# Surrogate-model predictions for possibly hypothetical materials (not simulated directly)

Formula & Space group & Case & Method & Remark & Result \\
\hline
ordered GeSe$_{0.25}$Te$_{0.75}$ & P-1, No. 2 & single Te ↔ Se site swap, charge: 0 & ML-r²SCAN+rVV10 & - & formation energy of a pair of neighbouring anti-site defects 0.0 eV \\
crystalline MoTaN2 on amorphous HfO2 with 7 O/nm² between them & - & - & ML-r²SCAN & a learned potential made the glass & work per unit area to separate the interface without relaxation 4.2 J m⁻² \\
orthorhombic Au$_2$O$_3$(110) deposited on trigonal SiO$_2$(10-10) & - & - & ML-r²SCAN+rVV10 with HSE06 band edges & - & valence-band edge of Au$_2$O$_3$ above that of SiO$_2$ 1.5 eV \\
ordered Ba$_{0.5}$Ca$_{0.5}$S & P4/n, No. 85 & sulfur antisite on the calcium site (S$_\text{Ca}$) & ML-r²SCAN with HSE06 band edges & further charges may be stable & (+/0) thermodynamic transition level above the valence band edge 0.8 eV \\
Hf$_2$Nd$_4$Al$_3$C$_3$ & P4/nmm, No. 129 & - & ML-r²SCAN & - & intraband plasma frequency 2.3 eV \\
ordered V$_3$GeTe$_{0.75}$S$_{5.25}$ & Pnma, No. 62 & single Ge ↔ V site swap, charge: 0 & ML-r²SCAN & - & formation energy of a pair of neighbouring anti-site defects 1.8 eV \\
ordered Cd$_{0.2}$Zn$_{0.8}$Se & R3m, No. 160 & lithium dopant on a zinc site (Li$_\text{Zn}$), Δμ at the growth limit of lowest defect ΔH$_f$ & ML-r²SCAN with HSE06 band edges & further charges may be stable & formation energy with the Fermi level at midgap -0.1 eV \\
LiCo2Mg2 & Pmmm & - & ML-PBEsol & - & modulus of rigidity (G) 37 GPa \\